{"compound": "NaMoO", "space_group": "P4/mmm", "method": "ML-r²SCAN", "largest site-resolved magnetic moment [Bohr magnetons]": 0.39}
{"compound": "Tl3PbPt2F9", "space_group": "P-3m1", "method": "ML-HSE06", "estimated E_g^dir [eV]": 3.23}
{"compound": "MgZnCd2GaTe4Se", "space_group": "P21/c", "method": "ML-r²SCAN", "IR intensity summed over all modes [km/mol]": 1582}
{"compound": "Ca3Hf6Pb5Au4", "space_group": "Fmmm", "method": "ML-r²SCAN", "plasmonic FOM (−Re ε/Im ε) at 633 nm": 0.00}
{"compound": "Al2SiO5", "space_group": "Imm2", "method": "ML-r²SCAN", "Young's modulus E [GPa]": 234}
{"compound": "Ba2CuGa2", "space_group": "C2/m", "method": "ML-r²SCAN", "imaginary part of the interband dielectric function at 1.25 eV": 21.7}
{"compound": "CuMnAs2Se6", "space_group": "C2", "method": "ML-r2SCAN+rVV10", "Fermi-level spin polarization [%]": 90}
{"compound": "ScTiN", "space_group": "C2/m", "method": "ML-r²SCAN", "bulk modulus divided by modulus of rigidity": 1.98}
{"compound": "Na5Tb4Si4O16I", "space_group": "I-4", "system": "calculated at 300 K", "method": "ML-r²SCAN", "heat-capacity-weighted anharmonic phonon linewidth as a percentage of frequency": 3.82}
{"compound": "AgCu7Fe4", "space_group": "P-3m1", "method": "ML-r²SCAN", "elastic constant C11 [GPa]": 268}
{"compound": "ZrTiCIn", "space_group": "P-3m1", "method": "ML-r²SCAN", "spectral width of the hyperbolic regime [eV]": 0.000}
{"compound": "VInPt2O6", "space_group": "P-1", "method": "ML-r2SCAN+U and HSE06", "electronic polarizability α_e [Å³ per formula unit]": 18.4}
{"compound": "Sc5Mo3N11", "space_group": "P21/m", "method": "ML-r²SCAN", "birefringence Δn": 0.205}
{"compound": "GaCoN2O8", "space_group": "Cmm2", "method": "ML-r2SCAN+U", "F_vib(298 K) [meV atom⁻¹]": 76}
{"compound": "Mg4Ta2Si3Sn6O21", "space_group": "C2", "method": "ML-r2SCAN+rVV10 shifted to the HSE06 gap", "estimated onset–gap separation (E_onset − E_gap) [eV]": 0.264}
{"compound": "Ca3Al4Ga4Ge2Se14", "space_group": "Imm2", "method": "ML-r2SCAN+rVV10 shifted to the HSE06 gap", "n_∞": 2.70}
{"compound": "Nd3Si2O8Cl", "space_group": "Pnma", "method": "ML-r²SCAN", "F_vib(1000 K) [meV atom⁻¹]": -209}
{"compound": "GdPt2Mn5", "space_group": "Immm", "method": "ML-r²SCAN", "imaginary part of the interband dielectric function at 3 eV": 13.1}
{"compound": "Ca2Pt4AuZn3", "space_group": "P-4m2", "method": "ML-r²SCAN", "imaginary part of the interband dielectric function at 3 eV": 10.1}
{"compound": "BeAlGeO4(OH)", "space_group": "P21/c", "method": "ML-r²SCAN", "mean LO phonon frequency ω_LO [meV]": 97.2}
{"compound": "LaSeF (lanthanum fluoroselenide)", "space_group": "Pnma", "method": "ML-r2SCAN+rVV10", "transverse sound velocity [km/s]": 2.28}
{"compound": "SrZn2Sn2O7", "space_group": "I4/mmm", "method": "ML-r²SCAN", "F_vib(50 K) [meV atom⁻¹]": 57.8}
{"compound": "BaSr4In", "space_group": "Cm", "method": "ML-r²SCAN", "smallest principal plasma frequency [eV]": 0.92}
{"compound": "SrAu5Mn", "space_group": "P4/mmm", "method": "ML-r²SCAN", "imaginary part of the interband dielectric function at 0.75 eV": 44.9}
{"compound": "Co2InTe", "space_group": "P21/c", "method": "ML-r²SCAN", "resistivity–mean free path product along the worst axis [×10⁻¹⁶ Ω m²]": 71}
{"compound": "SrCo4Ga", "space_group": "P-6m2", "method": "ML-r²SCAN", "average speed of sound [km/s]": 2.80}
{"compound": "Ba3SrLa2Ni6Sb6", "space_group": "P-42m", "method": "ML-r2SCAN+rVV10", "elastic constant C44 [GPa]": 26.5}
{"compound": "C8H8N8S2Zn", "space_group": "P-1", "method": "ML-r2SCAN with spin–orbit coupling", "α (VB spin splitting) [eV Å]": 0.0000}
{"compound": "Sr6GeSe2S3", "space_group": "C2/m", "method": "ML-r2SCAN+rVV10", "Young's modulus E [GPa]": 75}
{"compound": "TlGaPtI6", "space_group": "P1", "method": "ML-HSE06", "estimated band gap in the presence of spin-orbit coupling [eV]": 1.88}
{"compound": "RbAg5Be8O11", "space_group": "I41/amd", "method": "ML-r²SCAN", "F_vib(200 K) [meV atom⁻¹]": 71.0}
{"compound": "Li4Al3Zn4GaF24", "space_group": "P-31c", "method": "ML-r²SCAN", "F_vib(298 K) [meV atom⁻¹]": 32}